Properties predicted by machine learning for materials that may not exist (not simulated directly).

| crystal | symmetry | system | method | remark | defect formation energy E_f (E_F at midgap, most favorable chemical potentials) [eV] |
|---|---|---|---|---|---|
| AlCr3O6 | R-3, No. 148 | F_O | an ML model of the study of a defect (r2SCAN, against HSE06's band edges) | further charges may be stable | 0.63 |